Estimates for ideal, clean interfaces

According to ML-estimated r2SCAN+rVV10, a film of orthorhombic La₂TiO₅(100) on fluorite-type HgF₂(110) has an ideal work of separation (W_sep) of 2.19 J m-2. According to ML-estimated r2SCAN+rVV10, a film of trigonal HfTe₂(0001) on rhombohedral CdCl₂(0001) (remark: this method failed a lab check: work of separation) has an ideal work of separation (W_sep) of 0.26 J m-2. According to ML-estimated r2SCAN+rVV10, a film of hexagonal Co(0001) on α-Pt₂Si(112) has an ideal work of separation (W_sep) of 3.82 J m-2. At the ML-estimated r2SCAN+rVV10 level, a film of rhombohedral Bi(011̄2) on tetragonal PdS(110) (remark: this method failed a lab check: work of separation) shows an ideal work of separation (W_sep) of 0.96 J m-2. According to ML-estimated r2SCAN+rVV10, I4/mcm Ta2Si(101) on Ibam Ti6Ge5(011) has an ideal work of separation (W_sep) of 3.88 J m-2. At the ML-estimated r2SCAN+rVV10 level, a film of α-Pt₂Si(100) on fcc Rh(100) shows an ideal work of separation (W_sep) of 3.91 J m-2. At the ML-estimated r2SCAN+rVV10 level, a film of α-Ga(001) on trigonal BeF₂(101̄1) (remark: this method failed a lab check: work of separation) shows an ideal work of separation (W_sep) of 0.46 J m-2. According to ML-estimated r2SCAN+rVV10, a film of orthorhombic Sr₂In₂O₅(100) on cubic LiBr(100) has an ideal work of separation (W_sep) of 1.03 J m-2. At the ML-estimated r2SCAN+rVV10 level, a film of cubic Li₂S(110) on cubic AlP(110) shows an ideal work of separation (W_sep) of 1.53 J m-2. According to ML-estimated r2SCAN+rVV10, Pm-3m Ni3Ge(100) on P63/mmc Lu(10-10) has an ideal work of separation (W_sep) of 4.56 J m-2. At the ML-estimated r2SCAN+rVV10 level, P63mc ZnO(10-10) on R-3m ScAlCO(01-12) shows an ideal work of separation (W_sep) of 1.58 J m-2. According to ML-estimated r2SCAN+rVV10, Al(001) on MgF2(100) (rutile structure) (remark: this method failed a lab check: a work of adhesion's change between two substrates) has a separation work of 0.22 J m-2. According to ML-estimated r2SCAN+rVV10, a film of hexagonal MgTe(101̄0) on tetragonal TeO₂(101) has an ideal work of separation (W_sep) of 0.57 J m-2. At the ML-estimated r2SCAN+rVV10 level, a film of orthorhombic Pd₇Se₄(100) on cubic Sr₃SnO(100) shows an ideal work of separation (W_sep) of 2.24 J m-2. According to ML-estimated r2SCAN+rVV10, a film of orthorhombic FeB(110) on cubic SnF₃(100) (remark: this method failed a lab check: work of separation) has an ideal work of separation (W_sep) of 0.54 J m-2. At the ML-estimated r2SCAN+rVV10 level, the TiN(001)/KTaO₃(110) interface (remark: this method failed a lab check: a work of adhesion's change between two substrates) shows a separation work of 1.1 J m-2.